These calculated values have been blurred a little, so none is exact

HfO2 (space group P21/c), -1 state of the interstitial P atom, monoclinic
functional: approximate r2SCAN
migration barrier (within the (1 0 0) plane): 1.21 eV

GaSb (space group F-43m), +1 state of mobile interstitial Mn, zinc-blende, unpaired electrons: 4
functional: approximate r2SCAN
energy barrier for diffusion (excluding formation) (in all three dimensions): 0.49 eV

Si2N2O (space group Cmc21), -1 state of B interstitial, orthorhombic
functional: approximate r2SCAN
migration barrier (within the (0 0 1) plane): 3.19 eV

ZnO (space group P63mc), vacancy-mediated S diffusion, wurtzite, on O's site, paired with a vacancy of O, charge 0
functional: approximate r2SCAN
remark: In r2SCAN, at the highest saddle, a mostly filled level lies 0.18 eV above the host's conduction edge, so with that method's gap the defect may not hold this charge there
hopping barrier for long-range diffusion (within the (0 0 1) plane): 2.76 eV

MgO, interstitial Ar [0], rock-salt
functional: approximate HSE06
migration barrier (in all three dimensions): 0.16 eV